{"formula": "BaB2O4", "sg": "Imma", "xc": "ML-r²SCAN", "hole Fröhlich coupling constant": 7.1}
{"formula": "Fm-3m Cu(110) on P63/mmc Li3As(10-10), fit 3", "xc": "ML-r2SCAN+rVV10 with HSE06 band edges", "remark": "this method failed a lab check", "p-SBH [eV]": 1.04}
{"formula": "MnAs2Se2S2", "sg": "C2/m, No. 12", "case": "for T = 300 K", "xc": "ML-r²SCAN", "lattice thermal conductivity along the c axis [W/(m·K)]": 1.00}
{"formula": "Pt4AlAuS8", "sg": "F-43m, No. 216", "xc": "ML-r2SCAN shifted to the HSE06 gap", "zero-frequency electronic refractive index": 3.73}